Surrogate-model predictions for possibly hypothetical materials (not calculations):

ML-r²SCAN+rVV10 run on RhPSe4 (space group P-1, triclinic), at 300 K finished: percent of heat-carrying phonon scattering due to four-phonon processes = 8.0
ML-r2SCAN meta-GGA run on KBiTe2 (space group Fd-3m, cubic), at 300 K finished: percent of heat-carrying phonon scattering due to four-phonon processes = 9.7
ML-r2SCAN meta-GGA run on Ca2AlNbO6 (space group I4/m, tetragonal), at 300 K finished: percent of heat-carrying phonon scattering due to four-phonon processes = 14.3
ML-r2SCAN meta-GGA run on Ti3Tl4SnO14 (space group P21/m, monoclinic), at 300 K finished: percent of heat-carrying phonon scattering due to four-phonon processes = 14.7
ML-r2SCAN meta-GGA run on Mg6ZrO8 (space group Fm-3m, cubic), at 300 K finished: percent of heat-carrying phonon scattering due to four-phonon processes = 5.8
ML-r²SCAN+rVV10 run on CaAgP (space group P63mc, hexagonal), at 300 K finished: percent of heat-carrying phonon scattering due to four-phonon processes = 15.1
ML-r2SCAN meta-GGA run on Sr4AlSbO8 (space group P42nm, tetragonal), at 300 K finished: percent of heat-carrying phonon scattering due to four-phonon processes = 9.0
ML-r2SCAN meta-GGA run on NaFeVS3 (space group C2/c, monoclinic), at 300 K finished: percent of heat-carrying phonon scattering due to four-phonon processes = 15.1
ML-r²SCAN+rVV10 run on NbS2Cl2 (space group C2/m, monoclinic), at 300 K finished: percent of heat-carrying phonon scattering due to four-phonon processes = 5.54
ML-r2SCAN meta-GGA run on Mg2SnSiN4 (space group I-4, tetragonal), at 300 K finished: percent of heat-carrying phonon scattering due to four-phonon processes = 1.96
ML-r²SCAN+U run on MnZr(AsO4)2 (space group I-4m2, tetragonal), at 300 K finished: percent of heat-carrying phonon scattering due to four-phonon processes = 6.5
ML-r²SCAN+rVV10 run on AuS2O5 (space group P31m, trigonal), at 300 K finished: percent of heat-carrying phonon scattering due to four-phonon processes = 28.4